Surrogate-model predictions

[surrogate HSE06] bixbyite In2O3, empty O lattice site immediately neighbouring the W_In substitutional defect: binding energy associated with W_In(+3) + v_O(+2) → W_In–v_O(+5) = -1.79 eV